Surrogate-model predictions

Compound, Method, Remark, Result
orthorhombic CoB (001)/tetragonal Ga2Te5 (100) stack, ML-predicted r2SCAN+rVV10, this method failed a lab check: work of separation, work of interfacial separation 2.34 J/m²
C15 YRh2 (111)/zircon-type CaCrO4 (110) stack, ML-predicted r2SCAN+rVV10, this method failed a lab check: work of separation, work of interfacial separation 1.77 J/m²
scheelite-type CaZnF4 (101)/rhombohedral B6As (0001) stack, ML-predicted r2SCAN+rVV10, -, work of interfacial separation 2.04 J/m²
Ta (110)/TaB (101) interface, ML-predicted r2SCAN+rVV10, "this method has passed no lab check, and failed one on pairs that react", work of separation (WoS) 4.84 J/m²